These notes report only estimates from a machine-learned model of what the named methods would give, not calculations or measurements. Some random noise has been added.

This section concerns one S atom in place of a host Si atom at the buried interface of Ti3Cu4-covered Si(110) (remark: an idealized interface), whose best-site segregation energy in estimated r2SCAN is -2.9 eV.
[estimated r2SCAN] The interface segregation energy (referenced to the dopant inside the semiconductor, negative if the best interface site attracts it) for La on SiGe(001) with C occupying one Si site at the interface (remark: an idealized interface) is about -1.2 eV.
This section concerns an interface between Nb3Ga and Si(111) containing one S atom in an interstitial position (remark: an idealized interface), whose solute segregation energy (energy with the dopant at its preferred interface site less that with it in the semiconductor) in estimated r2SCAN is about -2.0 eV.
Estimated r2SCAN dopant segregation energy (positive if the dopant prefers the semiconductor interior to every interface site) for interstitial F at the Nb3In/Si(111) interface (remark: an idealized interface): about -1.0 eV.
Entry for the NbAl3/Si(001) heterointerface hosting substitutional Bi on the Si site (remark: an idealized interface): estimated r2SCAN best-site segregation energy (interface minus semiconductor interior) = -0.5 eV.
Using estimated r2SCAN, we find that the segregation energy (final minus initial energy as the dopant leaves the semiconductor interior for the best interface site) for substitutional Ge on the Si site at the junction of Ni2Ge and Si(110) (remark: an idealized interface) is 0.22 eV.
The estimated r2SCAN result for the interfacial dopant segregation energy of the NiSi2/Ge(110) heterointerface hosting a single C atom replacing Ge (remark: an idealized interface) is -0.3 eV.
Note on substitutional B at the ZrGe/Ge(001) interface (remark: an idealized interface): interface segregation energy (referenced to the dopant inside the semiconductor, negative if the best interface site attracts it) with estimated r2SCAN is -0.5 eV.
